Compound & Symmetry & Case & Theory & Remark & Charge-state transition level (0/-) referenced to the VBM [eV] \\
\hline
Ge2TeSe & R3m & Ge vacancy & ML-DFT-HSE06 & further charges may be stable & 0.00 \\
CuAlGeI4 & I-4 & Al_Ge defect & ML-DFT-HSE06 & further charges may be stable & 1.47 \\
CuAlO2 & P6_3/mmc & C_O defect & ML-r2SCAN with HSE06 band edges & further charges may be stable & 1.82 \\
Sr2TaN3 & C2/c & C_N defect & ML-r2SCAN with HSE06 band edges & further charges may be stable & 1.26 \\
ZnGeSb2 & I-42d & As_Ge defect & ML-r2SCAN with HSE06 band edges & further charges may be stable & 0.52 \\
CoFeRh4S8 & F-43m & Fe on S's site & ML-r2SCAN+rVV10 with HSE06 band edges & further charges may be stable & 0.92 \\
Mg2(BO3)F & Pnma & Cl_O defect & ML-r2SCAN with HSE06 band edges & further charges may be stable & 5.18 \\
Ag2CaSiSe4 & I-4 & Se on Si's site & ML-r2SCAN with HSE06 band edges & further charges may be stable & 1.24 \\
AgBiO2 & P6_3/mmc & V_Ag defect & ML-r2SCAN with HSE06 band edges & further charges may be stable & 0.09 \\
NaSbS2 & C2/c & N_Sb defect & ML-DFT-HSE06 & further charges may be stable & 0.80 \\
RbSbSe2 & C2/c & V_Se defect & ML-r2SCAN+rVV10 with HSE06 band edges & further charges may be stable & 1.58 \\
CsSmSiS4 & P2_12_12_1 & Mn_Si defect & ML-r2SCAN+rVV10 with HSE06 band edges & further charges may be stable; 4f levels left out & 1.69 \\